an indium phosphide (110) [F-43m]/germanium monosulfide (100) [Pnma] stack was studied in ML-r2SCAN+rVV10 with HSE06 band edges, where its valence offset (film less substrate) equals -0.29 eV.
Within ML-r2SCAN meta-GGA, aluminum silicon oxynitride glass (Si/(Al+Si) = 0.47, N/(N+O) = 0.19) (remark: a learned potential made the glass) is found to have an estimated gap with tail states of 3.64 eV.
the (0001) CoGa4In2N8P surface (R-3m, #166) was studied in ML-r2SCAN meta-GGA, where its ionization potential equals 5.01 eV.
the (10-1) In3Te8Y4 surface (C2/m, #12) was studied in ML-r2SCAN+rVV10, where its surface energy equals 0.43 J/m².
The (100) surface of MnOF2 (P21/c) (from the bulk band edges) was studied in ML-HSE06 hybrid DFT, where its ionization potential equals 6.81 eV.
Within ML-r2SCAN meta-GGA, Zr0.74Si0.19B0.07 glass (remark: a learned potential made the glass) is found to have a density of 6.02 g/cm³.
Within ML-r2SCAN+rVV10, the (120) Cl12In4K7Rb surface (Pmn2_1, #31) is found to have a surface energy of 0.24 J/m².
Within ML-r2SCAN+rVV10 with HSE06 band edges, lithium antimonide (100) [Fm-3m] contacted by niobium phosphide (001) [I4_1md] (remark: this method failed a lab check) is found to have an electron barrier of 0.34 eV.
Within ML-r2SCAN+rVV10, the (100) BMgNaO3 surface (C2/m, #12) is found to have an ionization potential of 5.36 eV.
Within ML-r2SCAN+D3, amorphous Ge28As13Si22Se28S9 (remark: a learned potential made the glass) is found to have a formation energy of -0.11 eV/atom.
Within ML-r2SCAN meta-GGA, amorphous Zr58Co20Ni11Ta11 (remark: a learned potential made the glass) is found to have a density of 8.18 g/cm³.
K2Sc2P2O (P21212) was studied in ML-r2SCAN meta-GGA, where its mean electron effective mass equals 0.76 electron masses.
Mg vacancy in MgCd2Te3 (Cc) was studied in ML-r2SCAN+rVV10 with HSE06 band edges (remark: further charges may be stable), where its transition level above valence band (0/-1) equals 0.63 eV.
BrCa4Cl6I (P-3m1, #164) was studied in ML-r2SCAN+rVV10, where its formation energy equals -2.62 eV per atom.
the Mg0.9375Cd0.0625S–MgSe0.5625S0.4375 heterointerface on GaP0.375Sb0.625(001) was studied in ML-HSE06+SOC (remark: this method failed a lab check), where its electron barrier from the first layer into the second equals 0.04 eV.
the (010) AlAsSi4 surface (Pmn2_1, #31) was studied in ML-r2SCAN meta-GGA, where its surface energy equals 0.97 J/m².
Within ML-r2SCAN on a learned potential's paths, cobalt diffusion via vacancies in Co11Si5 (Pm-3m, #221) (path: the easiest) is found to have a migration barrier of 1.21 eV.
amorphous Si0.7Dy0.3O1.85/gallium nitride was studied in ML-r2SCAN with hybrid band edges (remark: a learned potential made the glass; this method failed a lab check; 4f levels left out), where its electron barrier equals 3.29 eV.
the PtV/amorphous silica interface was studied in ML-r2SCAN meta-GGA (remark: a learned potential made the glass; this method failed a lab check), where its effective work function equals 4.48 eV.
Within ML-r2SCAN with HSE06's shift, amorphous Nb74Ge11W11Zr4 oxide (remark: a learned potential made the glass; this method failed a lab check) is found to have an estimated Tauc gap of 4.13 eV.
Within ML-HSE06+SOC, the Al0.5625Ga0.4375As0.8125Sb0.1875–Al0.375Ga0.625As0.8125P0.1875 heterointerface on Al0.75Ga0.25As(110) (remark: this method failed a lab check) is found to have a hole barrier from the first layer into the second of 0.32 eV.
A zirconium-for-zinc substitution in Mg6O12TiZn4 (I4/mcm, #140) (at the chemical potential limit most favorable to the defect) was studied in ML-r2SCAN with HSE06 band edges (remark: further charges may be stable), where its formation energy with Fermi level in mid gap equals 0.07 eV.
Within ML-r2SCAN+rVV10, single-layer hafnium diselenide contacted by iridium (100) is found to have a unrelaxed work of separation of 1.54 J/m².
Within ML-r2SCAN+rVV10 with HSE06 band edges, a carbon-for-arsenic substitution in As4GeSnZn2 (I-4, #82) (remark: further charges may be stable) is found to have a transition level above valence band (0/-1) of 0.01 eV.